Surrogate-model predictions for materials that may not exist.

SnO (Pmn21), (100) surface by an ML model of the study of adsorption in HSE06 (starting from r2SCAN+rVV10's structures) → adsorption energy E_ads of CO calculated with the HSE06 hybrid functional -0.04 eV
SrMg3Ga2 (No. 191), (10-11) facet by ML-RPBE → O adsorption energy (RPBE) -1.68 eV
Zr2YN (No. 166), (0001) facet by ML-RPBE → N adsorption energy (RPBE) -2.72 eV
Th2Cr2C3 (No. 12), (2 0 -1) facet by ML-RPBE → ΔE_ads(NH2) at the RPBE level -1.23 eV
RbRh2O4 (Pmmn), (010) surface by ML-BEEF-vdW, on RPBE's structures → COOH adsorption energy (BEEF-vdW) -0.38 eV
CrMoN2 (No. 31), (1 0 0) facet by ML-DFT-r2SCAN → r2SCAN-calculated hydrogen adsorption energy ΔE_H -0.82 eV
Pr2CoN3 (No. 71), (0 0 1) facet by ML-DFT-r2SCAN → r2SCAN-calculated fluorine adsorption energy ΔE_F -1.08 eV
Er10S19 (No. 86), (0 0 1) facet by an ML model of the study of adsorption in HSE06 (starting from r2SCAN+rVV10's structures) → ΔE_O* (HSE06) 1.13 eV
Sc3AgC (Pm-3m), (221) surface by ML-RPBE → H adsorption energy (RPBE) -0.96 eV
ordered Mg0.5Zn0.5Pd2 (No. 12), (1 0 -1) facet by ML-RPBE → ΔE_ads(OH) at the RPBE level -0.01 eV
Pr5Co19B6 (No. 191), (11-20) facet by ML-RPBE → ΔE_ads(OH) at the RPBE level -1.48 eV
Ac2Ge3Se3 (No. 148), (10-11) facet by an ML model of the study of adsorption in HSE06 (starting from r2SCAN+rVV10's structures) → ΔE_S* (HSE06) -0.86 eV